Approximate values from a learned model for possibly hypothetical materials (not calculations).

Cr1 Se3 Zr1 (R-3) by ML-DFT-r2SCAN -> C11 124 GPa
Pd5 Sb1 Zn1 (P4/mmm) by ML-DFT-r2SCAN -> reflectivity (650 nm) 64.2 %
Ga4 La1 Pt6 (P422) by ML-DFT-r2SCAN -> unscreened Drude plasma frequency ħω_p 3.53 eV
Mo1 O5 W1 (P2₁), neutral W-site vacancy, at the W-rich extreme by ML-DFT-r2SCAN -> ΔM_tot -0.48 μ_B